ML estimates for known or invented materials (not calculations).

We ran ML-r2SCAN+rVV10 on cubic La₂Pt [Fd-3m] and found that its cell volume per atom is 29.7 Å^3/atom.
We ran ML-DFT (r2SCAN) on Hf2BiTe [R-3m] and found that its cell volume per atom is 25.5 Å^3/atom.